# Output of a DFT surrogate for real and hypothetical materials (not first-principles results)

Within ML-r2SCAN meta-GGA, Pd$_{2}$Pt$_{4}$Cu$_{3}$ (space group P3m1) is found to have a λ at the reflectance dip of 468 nm. Within ML-r2SCAN meta-GGA, Nb$_{6}$W$_{5}$Mn (space group Pmma) is found to have a λ at the reflectance dip of 421 nm. Within ML-r2SCAN meta-GGA, CaTiNb$_{3}$N$_{5}$ (space group P1) is found to have a λ at the reflectance dip of 450 nm. ScVZnBi$_{13}$O$_{26}$ (space group P4$_{2}$nm) was studied in ML-r2SCAN meta-GGA, where its λ at the reflectance dip equals 576 nm.